Estimates only: a machine-learned model predicted what each named method would give, and no value below is a calculation or measurement. Some random noise has been added.

Question: For the As(Ga)–Hf(i) center in zinc-blende GaP, what is the binding energy (positive if they attract) (between neutral defects) in ML-DFT-HSE06? Answer: 1.9 eV.
Method: ML-DFT-HSE06; property: E_bind (positive means attraction) for neutral defects; structure: a Va_Sb-S_i pair in zinc-blende GaSb (F-43m); value: 3.9 eV.
In the ML-DFT-HSE06 description of Ta on Y's site next to interstitial Zn in cubic Y2O3 (Ia-3), the binding energy of the complex (neutral defects, energy released on pairing) is 0.3 eV.
Here the pairing energy for neutral pair from neutral constituents (isolated defects minus complex) for Al on Ti's site next to interstitial Cr in rutile TiO2 (P42/mnm) is given by ML-DFT-HSE06 as 3.6 eV.
Going by ML-DFT-HSE06, the binding energy Eb (positive if bound) for neutral pair from neutral constituents for Zr on Ga's site next to interstitial W in β-Ga2O3 (C2/m) should be -0.4 eV.
With exchange and correlation described by ML-DFT-HSE06, the complex binding energy (neutral pair from neutral constituents, isolated defects minus complex) for a Zn atom occupying an Al lattice site complexed with an interstitial Cu atom in alpha-Al2O3 (R-3c) is about 6.61 eV.
The ML-DFT-HSE06 data give the binding energy (positive if they attract) (between neutral defects) for the O_Se–Li_i center in zinc-blende ZnSe (F-43m) as about 1.4 eV.
In ML-DFT-HSE06, the complex binding energy (energy cost of separating the pair) for neutral pair from neutral constituents associated with a vacancy of Se next to interstitial Al in 2H-WSe2 (P63/mmc) is 1.8 eV.
Here the association energy for neutral defects (energy released on pairing) for the N–Co complex (N_i–Co_i) in zinc blende cadmium(II) telluride is given by ML-DFT-HSE06 as about 3.1 eV.
For the binding energy (positive if they attract) (between neutral defects) of a defect pair of ruthenium at an interstitial site and aluminum at an interstitial site in GaN, ML-DFT-HSE06 yields 0.7 eV.
